Estimates, from a fitted model

Columns: ML-estimated bandgap [eV]; ML-estimated enthalpy of formation [eV/atom]; ML-estimated incompressibility [gigapascals]
Br6Pb4S is 2.8 -0.88 23.3
ZnHoRbTe3 is 1.7 -1.22 22.5
Br10La4P2Si is 2.8 -1.96 31.2
Ag3As0.2Sb0.8S3 is 2.0 -0.19 28.3
Ba2.8Sr0.2Bi2TeO9 is 2.3 -2.11 101
Cs4HfSe4 is 3.0 -1.53 14.8
NaFeI3 is 2.7 -0.80 15.1
MoSe1.5S0.5 is 1.7 -0.83 50